Surrogate-model predictions

formula	symmetry	system	theory	remark	result
ordered Hf0.5Zr0.5O2	Pc, monoclinic	Ge(Hf)–Si(Hf) pair, compositionally ordered alloy	ML-HSE06	shallow levels aren't counted	trap level E_t − E_v (1+/0) 0.96 eV
2H-moly disulfide	-	Re(Mo)–Ti(Mo) pair	ML-HSE06	shallow levels aren't counted	trap level E_t − E_v (0/1-) 0.21 eV
wurtzite ZnO	P63mc	Nb on Zn's site next to interstitial Zn	ML-HSE06	shallow levels aren't counted	trap level E_t − E_v (2+/1+) 2.27 eV
β-gallium sesquioxide	-	Cd(Ga)–Lu(Ga) pair	surrogate HSE06	shallow levels aren't counted	trap level E_t − E_v (1+/0) 0.58 eV
h-boron nitride	-	Ge(B)–V(B) pair	estimated HSE06	shallow levels aren't counted	trap level E_t − E_v (1-/2-) 3.78 eV
rutile SnO2	P42/mnm	Si on O's site next to a vacancy of Sn	ML-estimated HSE06	shallow levels aren't counted	trap level E_t − E_v (3+/2+) 1.42 eV
carbon (C)	Fd-3m, cubic	complex formed by a substitutional tin impurity and a substitutional vanadium impurity	surrogate HSE06	shallow levels aren't counted	trap level E_t − E_v (1+/0) 2.69 eV
ceria (ceric oxide)	Fm-3m, cubic	P(Ce)–Cr(i) pair	ML-predicted HSE06	shallow levels aren't counted	trap level E_t − E_v (2+/1+) 2.55 eV